Values estimated by a neural network (not simulated directly)

* TlSc15Ta16O64 in C2, monoclinic: ML-r2SCAN static ε_r 28
* Zn3Al2S6 in R3: ML-r2SCAN static ε_r 8
* Fr3GaF6 in Fm-3m: ML-r²SCANh static ε_r 8
* Mg6Nb4Co2S9O9 in P-3m1, trigonal: ML-r²SCAN+U and HSE06 static ε_r 19
* Ca3InN3 in P63/m, hexagonal: ML-r2SCAN static ε_r 16
* Ni2Fe3RhO8 in C2/m, monoclinic: ML-r²SCAN, with HSE06's ε∞ static ε_r 12
* Mg3Cd3AsP2O12F3 in C2/c, monoclinic: ML-r2SCAN static ε_r 9
* Zr3O3N2 in Cmcm: ML-r²SCANh static ε_r 18